| crystal | theory | remark | result |
|---|---|---|---|
| a-Pr0.8Be0.2O0.85N0.37/monolayer MoS2 stack | ML-r²SCAN with hybrid band edges | a learned potential made the glass; this method failed a lab check; 4f levels left out | ΔE_c (Pr0.8Be0.2O0.85N0.37 minus MoS2) 2.4 eV |
| amorphous Y0.9Al0.1O1.5 on Si | ML-r²SCAN with hybrid band edges | a learned potential made the glass; this method failed a lab check | ΔE_c (Y0.9Al0.1O1.5 minus Si) 1.7 eV |
| a-Pr2Hf2O7/InAs stack | ML-r²SCAN with hybrid band edges | a learned potential made the glass; this method failed a lab check; 4f levels left out | ΔE_c (Pr2Hf2O7 minus InAs) 3.4 eV |
| a-Si0.8Hf0.2O2/InP stack | ML-r²SCAN with hybrid band edges | a learned potential made the glass; this method failed a lab check | ΔE_c (Si0.8Hf0.2O2 minus InP) 4.2 eV |
| a-Ge0.7Si0.3O2/GaN stack | ML-r²SCAN with hybrid band edges | a learned potential made the glass; this method failed a lab check | ΔE_c (Ge0.7Si0.3O2 minus GaN) 1.6 eV |
| a-Sr2Nb2O7/4H-SiC stack | ML-r²SCAN with hybrid band edges | a learned potential made the glass; this method failed a lab check | ΔE_c (Sr2Nb2O7 minus 4H-SiC) -0.2 eV |
| a-PrAlO3/monolayer WS2 stack | ML-r²SCAN with hybrid band edges | a learned potential made the glass; this method failed a lab check; 4f levels left out | ΔE_c (PrAlO3 minus WS2) 3.0 eV |
| amorphous Br0.7Mg0.3O2.05 on 4H-SiC | ML-r²SCAN with hybrid band edges | a learned potential made the glass; this method failed a lab check | ΔE_c (Br0.7Mg0.3O2.05 minus 4H-SiC) 1.4 eV |
| a-Zr0.7Pr0.3O1.85/4H-SiC stack | ML-r²SCAN with hybrid band edges | a learned potential made the glass; this method failed a lab check; 4f levels left out | ΔE_c (Zr0.7Pr0.3O1.85 minus 4H-SiC) 0.3 eV |
| a-Ta0.6La0.4O2.1/InSb stack | ML-r²SCAN with hybrid band edges | a learned potential made the glass; this method failed a lab check | ΔE_c (Ta0.6La0.4O2.1 minus InSb) 2.9 eV |
| a-GeO2/InGaAs2 stack | ML-r²SCAN with hybrid band edges | a learned potential made the glass; this method failed a lab check | ΔE_c (GeO2 minus InGaAs2) 1.7 eV |
| a-Tb0.5Ge0.5O1.5N0.17/Si stack | ML-r²SCAN with hybrid band edges | a learned potential made the glass; this method failed a lab check; 4f levels left out | ΔE_c (Tb0.5Ge0.5O1.5N0.17 minus Si) 1.1 eV |
| a-P0.9B0.1O2.4/GaN stack | ML-r²SCAN with hybrid band edges | a learned potential made the glass; this method failed a lab check | ΔE_c (P0.9B0.1O2.4 minus GaN) 4.9 eV |
| a-Zr0.9Si0.1O2/Ga2AsP stack | ML-r²SCAN with hybrid band edges | a learned potential made the glass; this method failed a lab check | ΔE_c (Zr0.9Si0.1O2 minus Ga2AsP) 1.2 eV |
| a-Nd0.6Ti0.4O1.7/monolayer MoS2 stack | ML-r²SCAN with hybrid band edges | a learned potential made the glass; this method failed a lab check; 4f levels left out | ΔE_c (Nd0.6Ti0.4O1.7 minus MoS2) 2.9 eV |
| a-Ti0.6In0.4O1.8/GaN stack | ML-r²SCAN with hybrid band edges | a learned potential made the glass; this method failed a lab check | ΔE_c (Ti0.6In0.4O1.8 minus GaN) 0.4 eV |
| a-Nb0.7Er0.3O2.2/InP stack | ML-r²SCAN with hybrid band edges | a learned potential made the glass; this method failed a lab check; 4f levels left out | ΔE_c (Nb0.7Er0.3O2.2 minus InP) 1.5 eV |
| a-Si0.9Lu0.1O1.95/monolayer MoS2 stack | ML-r²SCAN with hybrid band edges | a learned potential made the glass; this method failed a lab check | ΔE_c (Si0.9Lu0.1O1.95 minus MoS2) 3.0 eV |
| amorphous La0.7B0.3O1.29N0.14 on Ge | ML-r²SCAN with hybrid band edges | a learned potential made the glass; this method failed a lab check | ΔE_c (La0.7B0.3O1.29N0.14 minus Ge) 2.8 eV |
| amorphous Tb0.8Zr0.2O1.6 on GaN | ML-r²SCAN with hybrid band edges | a learned potential made the glass; this method failed a lab check; 4f levels left out | ΔE_c (Tb0.8Zr0.2O1.6 minus GaN) 1.4 eV |
| a-Si0.7Al0.3S1.85/GaN stack | ML-r²SCAN with hybrid band edges | a learned potential made the glass; this method failed a lab check | ΔE_c (Si0.7Al0.3S1.85 minus GaN) 2.4 eV |
| amorphous Lu0.6Sc0.4O1.5 on AlGaAs2 | ML-r²SCAN with hybrid band edges | a learned potential made the glass; this method failed a lab check | ΔE_c (Lu0.6Sc0.4O1.5 minus AlGaAs2) 1.3 eV |
| a-Ga2O3/4H-SiC stack | ML-r²SCAN with hybrid band edges | a learned potential made the glass; this method failed a lab check | ΔE_c (Ga2O3 minus 4H-SiC) -1.1 eV |
| a-Si0.6Zr0.4O1.71N0.19/monolayer WS2 stack | ML-r²SCAN with hybrid band edges | a learned potential made the glass; this method failed a lab check | ΔE_c (Si0.6Zr0.4O1.71N0.19 minus WS2) 1.8 eV |
| a-Sc0.6Ga0.4O0.91N0.39/InGaAs2 stack | ML-r²SCAN with hybrid band edges | a learned potential made the glass; this method failed a lab check | ΔE_c (Sc0.6Ga0.4O0.91N0.39 minus InGaAs2) 2.0 eV |
| amorphous Tb0.7B0.3O0.6N0.6 on GaN | ML-r²SCAN with hybrid band edges | a learned potential made the glass; this method failed a lab check; 4f levels left out | ΔE_c (Tb0.7B0.3O0.6N0.6 minus GaN) 1.1 eV |
| a-AlO0.6N0.6/monolayer MoSe2 stack | ML-r²SCAN with hybrid band edges | a learned potential made the glass; this method failed a lab check | ΔE_c (Al1O0.6N0.6 minus MoSe2) 1.4 eV |
| a-Ta0.8Y0.2O2.3/monolayer WSe2 stack | ML-r²SCAN with hybrid band edges | a learned potential made the glass; this method failed a lab check | ΔE_c (Ta0.8Y0.2O2.3 minus WSe2) 0.6 eV |
| a-Sc0.5Ti0.5Se1.07N0.46/In2AsP stack | ML-r²SCAN with hybrid band edges | a learned potential made the glass; this method failed a lab check | ΔE_c (Sc0.5Ti0.5Se1.07N0.46 minus In2AsP) 1.5 eV |
| a-Hf0.7Lu0.3O1.85/monolayer MoSe2 stack | ML-r²SCAN with hybrid band edges | a learned potential made the glass; this method failed a lab check | ΔE_c (Hf0.7Lu0.3O1.85 minus MoSe2) 2.3 eV |
| a-B0.8Dy0.2O1.5/GaN stack | ML-r²SCAN with hybrid band edges | a learned potential made the glass; this method failed a lab check; 4f levels left out | ΔE_c (B0.8Dy0.2O1.5 minus GaN) 3.8 eV |
| a-Si0.6Er0.4O1.8/monolayer MoSe2 stack | ML-r²SCAN with hybrid band edges | a learned potential made the glass; this method failed a lab check; 4f levels left out | ΔE_c (Si0.6Er0.4O1.8 minus MoSe2) 2.4 eV |